ML estimates for real and hypothetical materials (not calculations):

Mg-Cr-Zn compound Mg₂CrZn (space group P4/mmm) by ML-DFT-r2SCAN → Poisson ratio (ν) 0.231